Within ML-r²SCAN with HSE06 band edges, diamond (110) covered by Lu$_3$Si$_5$ (remark: this method failed a lab check) is found to have a φ$_{Bp}$ of 1.02 eV.

HfZn2 on Si(110) was studied in ML-r²SCAN with HSE06 band edges (remark: this method failed a lab check), where its φ$_{Bp}$ equals 0.79 eV.